tetragonal Pd<sub>4</sub>IrAl<sub>5</sub> (P4/mmm) by ML-r²SCAN => interband imaginary permittivity ε″ at 5 eV 5.84
CaMgAgGa2 (I-4m2) by ML-r²SCAN => interband imaginary permittivity ε″ at 5 eV 4.79
YZnGa5 (P4/mmm) by ML-r²SCAN => interband imaginary permittivity ε″ at 5 eV 5.21
Y2RuIrMg2 (Pmc21) by ML-r²SCAN => interband imaginary permittivity ε″ at 5 eV 5.28
hexagonal TmCuSi (P6<sub>3</sub>/mmc) by ML-r²SCAN => interband imaginary permittivity ε″ at 5 eV 9.9
Zr4Zn6GaPd4 (P4/mmm) by ML-r²SCAN => interband imaginary permittivity ε″ at 5 eV 9.4
orthorhombic Ca<sub>2</sub>RhAs<sub>2</sub> (Pmma) by ML-r²SCAN => interband imaginary permittivity ε″ at 5 eV 6.88
orthorhombic Y<sub>2</sub>ScCrGe<sub>5</sub>Rh<sub>2</sub> (Pmmn) by ML-r²SCAN => interband imaginary permittivity ε″ at 5 eV 9.7